* amorphous Si37Mg35Y17Ti11 oxynitride with 31% N: ML-HSE06 (remark: a learned potential made the glass) predicted gap with tail states 3.57 eV
* a-Ge34Sb8Se58: ML-HSE06 (remark: a learned potential made the glass) predicted E_g (without band tails) 2.01 eV
* a-As27Ga9S64: ML-HSE06 (remark: a learned potential made the glass) predicted E_g (without band tails) 2.46 eV
* a-SiO2-TiO2-Y2O3 (22.2 mol% TiO2 and 5.8 mol% Y2O3, balance SiO2): ML-HSE06 (remark: a learned potential made the glass) predicted gap with tail states 4.74 eV
* amorphous Ge30As14Te56: ML-r2SCAN+D3 (remark: a learned potential made the glass) predicted E_g (without band tails) 0.96 eV
* a-Ga10S47Se38Si5: ML-r2SCAN+D3 (remark: a learned potential made the glass) predicted E_g (without band tails) 1.59 eV
* a-As10Ge19Se71: ML-r2SCAN+D3 (remark: a learned potential made the glass) predicted E_g (without band tails) 1.79 eV
* amorphous Sb38Te62: ML-HSE06 (remark: a learned potential made the glass) predicted E_g (without band tails) 1.18 eV
* amorphous As20Ge11S69: ML-r2SCAN+D3 (remark: a learned potential made the glass) predicted E_g (without band tails) 2.32 eV
* a-Mg0.39Si0.32Ta0.29OxNy (N/(N+O) = 0.23): ML-r2SCAN (remark: a learned potential made the glass) predicted gap with tail states 3.00 eV
* a-Ge31Se43Si26: ML-r2SCAN+D3 (remark: a learned potential made the glass) predicted E_g (without band tails) 1.50 eV
* amorphous S43As16Se41: ML-r2SCAN+D3 (remark: a learned potential made the glass) predicted E_g (without band tails) 1.88 eV
* amorphous Si70Al18La12 oxynitride with 39% N: ML-r2SCAN (remark: a learned potential made the glass) predicted gap with tail states 3.26 eV
* a-Si0.97Ta0.03OxNy (N/(N+O) = 0.14): ML-r2SCAN (remark: a learned potential made the glass) predicted gap with tail states 3.41 eV
* amorphous Ge63Sr30Ti7 oxynitride with 12% N: ML-r2SCAN (remark: a learned potential made the glass) predicted gap with tail states 3.04 eV
* a-As66Ge23S11: ML-HSE06 (remark: a learned potential made the glass) predicted E_g (without band tails) 1.62 eV
* amorphous Si86Mg14 oxynitride with 32% N: ML-HSE06 (remark: a learned potential made the glass) predicted gap with tail states 4.55 eV
* a-Si0.53Ta0.35Sc0.12OxNy (N/(N+O) = 0.3): ML-HSE06 (remark: a learned potential made the glass) predicted gap with tail states 3.60 eV
* a-Ga16Si37Te47: ML-HSE06 (remark: a learned potential made the glass) predicted E_g (without band tails) 1.68 eV
* a-Ge32Se61Ta7: ML-HSE06 (remark: a learned potential made the glass) predicted E_g (without band tails) 2.08 eV
* amorphous Si58Al19Sc14Ti9 oxide: ML-HSE06 (remark: a learned potential made the glass) predicted gap with tail states 4.77 eV
* a-S57Sb22Si21: ML-r2SCAN+D3 (remark: a learned potential made the glass) predicted E_g (without band tails) 2.09 eV
* amorphous Ta56As28Sr10Y6 oxynitride with 22% N: ML-HSE06 (remark: a learned potential made the glass) predicted gap with tail states 3.56 eV
* a-La0.58Al0.42OxNy (N/(N+O) = 0.17): ML-r2SCAN (remark: a learned potential made the glass) predicted gap with tail states 2.98 eV